Estimated by a model fitted to DFT

When the P-N pair (P_Ga–Nᵢ) in wurtzite gallium nitride is calculated with surrogate HSE06, the binding energy (positive if they attract) (Fermi level at the valence band's top) is -1.26 eV.
When Mg on Al's site next to Si on N's site in wurtzite AlN (space group P63mc) is calculated with estimated HSE06 (remark: shallow levels aren't counted), the transition level above valence band (-1/-2) is 3.43 eV.
We ran ML-predicted r2SCAN on interstitial Ru diffusion in zirconia (space group P2₁/c, no. 14) (monoclinic, neutral) and found that its migration barrier is 2.47 eV.
We ran surrogate HSE06 on interstitial Sb diffusion in yttrium fluoride (space group Pnma, no. 62) (orthorhombic, +3 charge state) and found that its migration barrier is 1.74 eV.
We ran ML-estimated HSE06 on Sn on Al's site next to Sn on Al's site in alpha-Al2O3 (space group R-3c) and found that its binding energy (positive if they attract) (Sn_Al(+1) + Sn_Al(+1) → Sn_Al–Sn_Al(+2)) is -0.47 eV.
When the Cu-Ni pair (Cu_C–Niᵢ) in 4H-silicon carbide (space group P6₃mc, no. 186) is calculated with surrogate HSE06 (remark: shallow levels aren't counted), the transition level above valence band (0/-1) is 1.4 eV.
We ran estimated HSE06 on the Zn-Co pair (Zn_Ga–Coᵢ) in monoclinic gallium oxide (remark: shallow levels aren't counted) and found that its transition level above valence band (+1/0) is 3.05 eV.
When the Sc-vacancy pair (ScHf–VZr) in HZO (space group Pc, no. 7) (long-range-ordered alloy) is calculated with surrogate HSE06, the binding energy (positive if they attract) (Fermi level at mid-gap) is -0.48 eV.
When As migration by the vacancy mechanism in ZnTe (space group F-43m) (zinc-blende, on Zn's site, paired with a vacancy of Zn, charge +1) is calculated with surrogate HSE06, the migration barrier is 1.99 eV.
We ran ML-HSE06 on the Be-Mg pair (BeGa–MgZn) in IGZO (space group P2/m, no. 10) (long-range-ordered alloy) and found that its binding energy (positive if they attract) (Fermi level at the valence band's top) is 0.04 eV.
We ran ML-HSE06 on As on O's site next to Ni on Hf's site in monoclinic HfO2 (space group P21/c) (remark: shallow levels aren't counted) and found that its transition level above valence band (-3/-4) is 5.34 eV.
When the K-Na pair (KW–NaW) in 2H-tungsten diselenide is calculated with estimated HSE06 (remark: shallow levels aren't counted), the transition level above valence band (0/-1) is 0.53 eV.
When the O-Be pair (O_Si–Beᵢ) in zircon-type hafnium silicate is calculated with surrogate HSE06, the binding energy (positive if they attract) (O_Si(0) + Be_i(+2) → O_Si–Be_i(+2)) is 1.5 eV.
We ran ML-estimated HSE06 on the B-Si pair (BGe–SiO) in rutile germanium dioxide and found that its binding energy (positive if they attract) (between neutral defects) is 3.27 eV.
We ran estimated HSE06 on the Pt-Si pair (Pt_Si–Siᵢ) in diamond cubic silicon (space group Fd3̄m, no. 227) (remark: shallow levels aren't counted) and found that its transition level above valence band (0/-1) is 0.93 eV.
We ran ML-HSE06 on the W-O pair (W_La–Oᵢ) in hexagonal lanthanum oxide and found that its binding energy (positive if they attract) (W_La(+1) + O_i(-2) → W_La–O_i(-1)) is 0.81 eV.
When the O-Si pair (OS–SiS) in tungstenite (tungsten disulfide) (space group P6₃/mmc, no. 194) is calculated with surrogate HSE06, the binding energy (positive if they attract) (O_S(0) + Si_S(0) → O_S–Si_S(0)) is 0.17 eV.
We ran ML-predicted HSE06 on the C-La pair (CN–LaB) in c-boron nitride (remark: shallow levels aren't counted) and found that its transition level above valence band (+2/+1) is 0.31 eV.
We ran ML-estimated HSE06 on interstitial Br diffusion in cuprous oxide (space group Pn3̄m, no. 224) (cuprite, -1 charge state) and found that its migration barrier is 0.28 eV.
We ran ML-r2SCAN on interstitial Ta diffusion in tin monoxide (space group P4/nmm, no. 129) (tetragonal, +5 charge state) and found that its migration barrier is 1.45 eV.
When the B-Cu pair (B_Ge–Cuᵢ) in alpha-germanium is calculated with ML-estimated HSE06, the binding energy (positive if they attract) (Fermi level at mid-gap) is 0.39 eV.
We ran surrogate r2SCAN on interstitial Ru diffusion in indium phosphide (space group F4̄3m, no. 216) (zinc-blende, +1 charge state) and found that its migration barrier is 0.84 eV.
When the Be-S pair (BeSi–SN) in beta-silicon nitride is calculated with surrogate HSE06, the binding energy (positive if they attract) (Fermi level at the conduction band's bottom) is -0.39 eV.
We ran estimated HSE06 on the Sc-Co pair (Sc_Y–Coᵢ) in cubic yttrium oxide (space group Ia3̄, no. 206) (remark: shallow levels aren't counted) and found that its transition level above valence band (+1/0) is 4.27 eV.
When the Re-Y pair (ReBe–YBe) in wurtzite beryllium oxide (space group P6₃mc, no. 186) is calculated with ML-estimated HSE06, the binding energy (positive if they attract) (Re_Be(-1) + Y_Be(0) → Re_Be–Y_Be(-1)) is 2.06 eV.
When C on O's site next to S on O's site in wurtzite ZnO (space group P63mc) is calculated with ML-predicted HSE06, the binding energy (positive if they attract) (C_O(+4) + S_O(0) → C_O–S_O(+4)) is 0.79 eV.
We ran estimated HSE06 on F on Te's site next to W on Cd's site in zinc-blende CdTe (space group F-43m) (remark: shallow levels aren't counted) and found that its transition level above valence band (+3/+2) is 0.29 eV.
We ran surrogate HSE06 on C on O's site next to interstitial vanadium (V, which isn't a vacancy) in alpha-quartz SiO2 (space group P3221) (remark: shallow levels aren't counted) and found that its transition level above valence band (0/-1) is 5.77 eV.
When the As-Sn pair (AsGa–SnGa) in ZB gallium arsenide is calculated with ML-estimated HSE06, the binding energy (positive if they attract) (As_Ga(0) + Sn_Ga(+1) → As_Ga–Sn_Ga(+1)) is 0.11 eV.
We ran surrogate HSE06 on Cu on Zn's site next to interstitial N in zinc-blende ZnS (space group F-43m) and found that its binding energy (positive if they attract) (Fermi level at mid-gap) is 0.15 eV.
When Ru migration by the interstitial mechanism in AlAs (space group F-43m) (zinc-blende, charge 0) is calculated with ML-estimated r2SCAN, the migration barrier is 1.11 eV.
We ran surrogate HSE06 on Li on In's site next to Ti on In's site in bixbyite In2O3 (space group Ia-3) and found that its binding energy (positive if they attract) (Fermi level at the host's own trapped hole's level) is 0.04 eV.